Approximate values from a learned model for real and hypothetical materials (not first-principles results)

With ML-r2SCAN, we obtain for HfZrN (Cmmm) a lowest plasma frequency of 3.1 eV.